| crystal | functional | remark | n-type Schottky barrier height [eV] |
|---|---|---|---|
| Al(100) on a MoO₃(100) substrate | ML-r2SCAN+rVV10 with HSE06 band edges | this method failed a lab check | 0.16 |
| TbHg(110) on an IrAs₃(110) substrate | ML-r2SCAN+rVV10 with HSE06 band edges | this method failed a lab check; 4f levels left out | 0.99 |
| InTe(111) on an AgAlS₂(101) substrate | ML-r2SCAN+rVV10 with HSE06 band edges | this method failed a lab check | 1.51 |
| Ta(100) on a B₆P(10-11) substrate | ML-r2SCAN+rVV10 with HSE06 band edges | this method failed a lab check | 1.15 |